ML estimates for materials that may not exist (not calculations).

non-crystalline Zr–Si–Hf–O–N (28.8 at.% Zr, 6.2 at.% Si, 3.5 at.% Hf, 30.8 at.% O and 30.8 at.% N)
functional: ML-r2SCAN with HSE06's shift
remark: a learned potential made the glass; this method failed a lab check
predicted Tauc gap: 3.18 eV

a-In7As7S86
functional: ML-r2SCAN with HSE06's shift
remark: a learned potential made the glass; this method failed a lab check
predicted Tauc gap: 2.14 eV